Values estimated by a neural network for materials that may not exist (not first-principles results):

ML-DFT-r2SCAN predicts that La3P2Ga2 [Pbcm] has an elastic constant (C44) of 48.9 GPa.

ML-DFT-r2SCAN gives Li2PdF6 [P42/mnm] a hole mass (in the ab plane) of 5.3 m_e.